Output of a DFT surrogate for real and hypothetical materials (not simulated directly).

Calculations on the titanium monosilicide (001) (Pnma)/tantalum pentoxide (100) (C2/c) contact with ML-r²SCAN+rVV10 with HSE06 band edges (remark: this method failed a lab check) yield a ΦBn of 0.48 eV.

Calculations on the palladium diantimonide (100) (Pa-3)/dicalcium silicate (010) (Pnma) contact with ML-r²SCAN+rVV10 with HSE06 band edges (remark: this method failed a lab check) yield a ΦBn of 2.73 eV.

Calculations on the Sb2Te(0001) (P-3m1)/calcium monophosphide (10-10) (P-62m) contact with ML-r²SCAN+rVV10 with HSE06 band edges (remark: this method failed a lab check) yield a ΦBn of 0.53 eV.

With ML-r²SCAN+rVV10 with HSE06 band edges, we obtain for the BaPd(010) (Cmcm)/antimony selenide (100) (Pnma) contact (remark: this method failed a lab check) a ΦBn of 0.23 eV.

Calculations on the BaPd(010) (Cmcm)/strontium bismuth tantalate (110) (Cmc21) contact with ML-r²SCAN+rVV10 with HSE06 band edges (remark: this method failed a lab check) yield a ΦBn of 0.08 eV.

With ML-r²SCAN+rVV10 with HSE06 band edges, we obtain for the titanium nitride (100) (Fm-3m)/Mg4Ta2O9(0001) (P-3c1) contact, lattice match 2 (remark: this method failed a lab check) a ΦBn of 1.48 eV.

Calculations on the rhodium(100) (Fm-3m)/zirconium silicate (110) (I41/amd) contact with ML-r²SCAN+rVV10 with HSE06 band edges (remark: this method failed a lab check) yield a ΦBn of 2.25 eV.

Calculations on P42/mnm RuO2(100) on I-42m Cu2CdSiTe4(001) with ML-r²SCAN+rVV10 with HSE06 band edges (remark: this method failed a lab check) yield a ΦBn of 0.90 eV.

With ML-r²SCAN+rVV10 with HSE06 band edges, we obtain for the tungsten disilicide (110) (I4/mmm)/radium fluoride (111) (Fm-3m) contact (remark: this method failed a lab check) a ΦBn of 2.33 eV.

With ML-r²SCAN+rVV10 with HSE06 band edges, we obtain for the FeCo(110) (Pm-3m)/magnesium tantalate (100) (P42/mnm) contact (remark: this method failed a lab check) a ΦBn of 0.90 eV.

With ML-r²SCAN+rVV10 with HSE06 band edges, we obtain for P6/mmm MgB2(10-10) on Pnma SrCaSn(001) (remark: this method failed a lab check) a ΦBn of 0.61 eV.

Calculations on P-6m2 MoP(10-10) on R-3m KLaO2(10-14) with ML-r²SCAN+rVV10 with HSE06 band edges (remark: this method failed a lab check) yield a ΦBn of 3.15 eV.